Calculated results with some random noise added

Formula; Symmetry; System; Functional; Remark; Result
ordered Hf0.5Zr0.5O2; Pc; Ga_Hf–Ti_Hf center, an ordered alloy; approximate DFT-HSE06; the host may rearrange around Ga_Hf–Ti_Hf(+1); transition level ε(+1/0) measured from the VBM 1.02 eV
wurtzite gallium(III) nitride; -; As_N–Be_Ga center; approximate DFT-HSE06; As_N–Be_Ga can rearrange into a lower defect; transition level ε(+2/+1) measured from the VBM 0.07 eV
rhombohedral LaAlO3; R-3c; Si on Al's site next to a vacancy of Al; approximate DFT-HSE06; "the host may rearrange around Si_Al–v_Al(+2); the host may rearrange around Si_Al–v_Al(+1)"; transition level ε(+2/+1) measured from the VBM 0.47 eV
B1 magnesia; -; N_O–Sc_Mg center; approximate DFT-HSE06; -; transition level ε(+2/+1) measured from the VBM 0.76 eV
monoclinic ZrO2; P21/c; Si on Zr's site; approximate DFT-HSE06; -; transition level ε(+1/0) measured from the VBM 1.5 eV
monoclinic hafnium dioxide; P21/c; C_O–C_O center; approximate DFT-HSE06; "C_O–C_O(+4) has rearranged away from the named sites; a level of C_O–C_O may be missing"; transition level ε(+4/+2) measured from the VBM 1.36 eV
rutile (titania); -; F_O–F_O center; approximate DFT-HSE06; sensitive to the host's soft mode; transition level ε(+2/0) measured from the VBM 3.87 eV
α-aluminium oxide; -; Ca_Al–Cl_O center; approximate DFT-HSE06; -; transition level ε(+1/0) measured from the VBM 0.62 eV
diamond cubic Si; Fd-3m; As on Si's site next to Se on Si's site; approximate DFT-HSE06; -; transition level ε(+1/0) measured from the VBM 1.35 eV
zinc-blende gallium antimonide; -; Zn_Ga–Vac_Ga center; approximate DFT-HSE06; -; transition level ε(−3/−4) measured from the VBM 0.99 eV
bixbyite In2O3; Ia-3; C on O's site next to W on In's site; approximate DFT-HSE06; "the host may rearrange around C_O–W_In(+8); C_O–W_In(+8) may not be converged; C_O–W_In(+7) has rearranged away from the named sites; the host may rearrange around C_O–W_In(+7); C_O–W_In(+7) may not be converged; a level of C_O–W_In may be missing"; transition level ε(+8/+7) measured from the VBM -0.07 eV
cubic gallium(III) arsenide; -; S_As–S_As center; approximate DFT-HSE06; the host may rearrange around S_As–S_As(0); transition level ε(+2/0) measured from the VBM 1.1 eV
BN; F-43m; Mg on B's site next to a vacancy of N; approximate DFT-HSE06; -; transition level ε(+2/+1) measured from the VBM 0.75 eV
2H-aluminum nitride; -; B_Al–Be_Al center; approximate DFT-HSE06; the host may rearrange around B_Al–Be_Al(+1); transition level ε(+1/0) measured from the VBM -0.06 eV
4H-silicon carbide; -; substitutional Mg on the Si site next to substitutional vanadium on the Si site; approximate DFT-HSE06; -; transition level ε(+1/0) measured from the VBM 0.21 eV
CaF2; Fm-3m; La on Ca's site next to Na on Ca's site; approximate DFT-HSE06; the host may rearrange around La_Ca–Na_Ca(-2); transition level ε(−1/−2) measured from the VBM 8.8 eV
zirconium orthosilicate (ZrSiO4); I41/amd; Al_Si–Y_Zr center; approximate DFT-HSE06; -; transition level ε(0/−1) measured from the VBM 0.67 eV